Surrogate-model predictions

Q: What does ML-HSE06 give for the Te_C-C_i pair in 4H-SiC (remark: shallow levels aren't counted)?
A: The transition level above valence band (+2/0) is 1.29 eV.

Q: What does ML-predicted HSE06 give for niobium in place of one hafnium atom paired with tungsten on the hafnium site in m-HfO2 (remark: shallow levels aren't counted)?
A: The (+3/+2) level measured from the valence band maximum is 2.67 eV.

Q: What does surrogate HSE06 give for the Na_i defect adjacent to Al substituting for Hf in Hf0.5Zr0.5O2 in hafnia's polar orthorhombic form, with Hf and Zr in alternate (001) planes (remark: shallow levels aren't counted)?
A: The 0/-1 level relative to the VBM is 5.54 eV.

Q: What does ML-HSE06 give for one C atom in place of a host O atom and one Cu atom in an interstitial position side by side in m-ZrO2 (remark: shallow levels aren't counted)?
A: The thermodynamic charge transition level (0/-1) from the valence band is 2.78 eV.